Machine-learning estimates, not calculations

With ML-r²SCAN+rVV10, we obtain for hexagonal PdTe(101̄1)/hexagonal GaS(0001) (remark: this method failed a lab check: work of separation) an interfacial work of separation of 0.31 J/m^2.
Calculations on trigonal Hf₂N₂S(011̄1)/trigonal CaZn₂As₂(0001) with ML-r²SCAN+rVV10 yield an interfacial work of separation of 0.64 J/m^2.
Calculations on cubic MgPd(111)/β-Ta₂N(0001) with ML-r²SCAN+rVV10 yield an interfacial work of separation of 3.63 J/m^2.
With ML-r²SCAN+rVV10, we obtain for monoclinic Nb₂Se(001)/fcc Ag(111) an interfacial work of separation of 1.26 J/m^2.
With ML-r²SCAN+rVV10, we obtain for tetragonal InGaAs₂(112) [zincblende (110)]/orthorhombic TlI(010) an interfacial work of separation of 0.3 J/m^2.
Calculations on cubic V₃Ge(100)/monoclinic MgWO₄(010) with ML-r²SCAN+rVV10 (remark: this method failed a lab check: work of separation) yield an interfacial work of separation of 1.73 J/m^2.
Calculations on hexagonal AuSn(101̄1)/tetragonal ThOTe(001) with ML-r²SCAN+rVV10 (remark: this method failed a lab check: work of separation) yield an interfacial work of separation of 0.65 J/m^2.
Calculations on cubic RhSi(110)/orthorhombic Ca₃SiO(001) with ML-r²SCAN+rVV10 (remark: this method failed a lab check: work of separation) yield an interfacial work of separation of 2.12 J/m^2.
Calculations on cubic TbNiSb(100)/SiC(100) (F4̄3m) with ML-r²SCAN+rVV10 yield an interfacial work of separation of 3.56 J/m^2.
With ML-r²SCAN+rVV10, we obtain for P-6m2 NbN(10-10) on P-3m1 TiS2(0001) (remark: this method failed a lab check: work of separation) an interfacial work of separation of 0.49 J/m^2.
Calculations on cubic Co₂MnSi(110)/hexagonal LaZn₅(0001) with ML-r²SCAN+rVV10 yield an interfacial work of separation of 3 J/m^2.
Calculations on hexagonal Mg(101̄0)/γ′-Cu₃Al(100) with ML-r²SCAN+rVV10 yield an interfacial work of separation of 2.03 J/m^2.
With ML-r²SCAN+rVV10, we obtain for W(110) on YB-ended YB2(11−21) (aluminium diboride structure) (remark: this method has passed no lab check, and failed one on pairs that react) an interfacial work of separation of 4.48 J/m^2.
With ML-r²SCAN+rVV10, we obtain for β-Mn-type Mo₃Al₂C(100)/cubic HfN(100) an interfacial work of separation of 3.01 J/m^2.
Calculations on Cmcm YGe(111) on I4/mmm In(101) with ML-r²SCAN+rVV10 yield an interfacial work of separation of 1.32 J/m^2.
Calculations on cubic PtAl(111)/trigonal La₂O₃(0001) with ML-r²SCAN+rVV10 (remark: this method failed a lab check: work of separation) yield an interfacial work of separation of 1.68 J/m^2.
With ML-r²SCAN+rVV10, we obtain for Pnma CsPbBr3(010) on Pnnm OsP2(101) an interfacial work of separation of 0.65 J/m^2.
With ML-r²SCAN+rVV10, we obtain for B₂₇-TiB(001)/tetragonal TaP(001) an interfacial work of separation of 4.31 J/m^2.
Calculations on I4/mcm W5Si3(100) on Fm-3m CdO(100) with ML-r²SCAN+rVV10 (remark: this method failed a lab check: work of separation) yield an interfacial work of separation of 2.48 J/m^2.
With ML-r²SCAN+rVV10, we obtain for cubic ZrIr₃(110)/orthorhombic Ta₅B₆(010) an interfacial work of separation of 5.96 J/m^2.
With ML-r²SCAN+rVV10, we obtain for the interface between Ag(001) and brookite-type TiO₂(110) (remark: this method failed a lab check: a work of adhesion's change between two substrates) an interfacial work of separation of 0.77 J/m^2.
Calculations on Pna21 ZnGeN2(100) on Pna21 MgSiN2(100) with ML-r²SCAN+rVV10 yield an interfacial work of separation of 4.39 J/m^2.
With ML-r²SCAN+rVV10, we obtain for trigonal SiTe₂(0001)/fcc Cu(100) an interfacial work of separation of 1.57 J/m^2.
With ML-r²SCAN+rVV10, we obtain for CsCl-type ThTe(110)/cubic LaTe(100) an interfacial work of separation of 0.94 J/m^2.